Surrogate-model predictions

{"compound": "P-42m AgIn5Se8(001) on C2/c Ba2ZnO3(001)", "method": "estimated r²SCAN+rVV10", "work of separation (WoS) [J/m²]": 0.7}
{"compound": "WSe2(0001) on top of ilmenite-type CaSnO3(10-14)", "method": "estimated r²SCAN+rVV10", "work of separation (WoS) [J/m²]": 0.38}
{"compound": "Cr(110)/polar orthorhombic hafnia-type ZrO2(100) interface", "method": "estimated r²SCAN+rVV10", "remark": "this method failed a lab check: a work of adhesion's change between two substrates", "interfacial cleavage energy [J/m²]": 2.23}
{"compound": "Cmc21 WP2(010) on Imm2 SrSi6N8(100)", "method": "estimated r²SCAN+rVV10", "remark": "this method failed a lab check: work of separation", "work of separation (WoS) [J/m²]": 2.02}
{"compound": "TiRe(100) on top of Pt(111)", "method": "estimated r²SCAN+rVV10", "work of separation (WoS) [J/m²]": 5.63}
{"compound": "CuAu(101) on BaF2(110) (fluorite structure)", "method": "estimated r²SCAN+rVV10", "remark": "this method failed a lab check: a work of adhesion's change between two substrates", "interfacial cleavage energy [J/m²]": 0.44}
{"compound": "SrSn(111) on top of Ni2B(101)", "method": "estimated r²SCAN+rVV10", "work of separation (WoS) [J/m²]": 2.41}
{"compound": "HfSiO4(100) on top of Mg3Sb2(0001)", "method": "estimated r²SCAN+rVV10", "work of separation (WoS) [J/m²]": 0.83}